Machine-learning estimates, not calculations

1. alpha-aluminum oxide, pair made of a Si-on-Al substitution and interstitial K (Si$_{Al}$–K$_{i}$): surrogate HSE06 hybrid DFT (remark: shallow levels aren't counted) transition level (0/2-) above E$_v$ 7.27 eV
2. HZO (HfZrO$_4$) in #7, pair made of an Al-on-Hf substitution and a vacant Hf site (AlHf–VHf), an ordered alloy: estimated HSE06 hybrid DFT (remark: shallow levels aren't counted) transition level (-/3-) above E$_v$ 1.88 eV
3. wurtzite GaN in P63mc, W on Ga's site next to interstitial Ni: surrogate HSE06 hybrid DFT (remark: shallow levels aren't counted) triple donor level (3+/2+) above E$_v$ 1.1 eV
4. 4H-silicon carbide, pair made of an O-on-C substitution and interstitial Co (O$_{C}$–Co$_{i}$): ML-HSE06 hybrid DFT (remark: shallow levels aren't counted) donor level (+/0) above E$_v$ 2.6 eV